{"formula": "In2AuAlCl6", "sg": "C2", "xc": "ML-r²SCAN+rVV10", "electron effective mass [m_0]": 0.92}
{"formula": "SrLu2S4", "sg": "Cmcm", "xc": "ML-r2SCAN", "electron effective mass [m_0]": 0.51}
{"formula": "SbS6F2", "sg": "C2/m", "xc": "ML-r²SCAN+rVV10", "electron effective mass [m_0]": 1.15}
{"formula": "Cs3Cd2SnCl9", "sg": "P-3m1", "xc": "ML-r²SCAN+rVV10", "electron effective mass [m_0]": 0.35}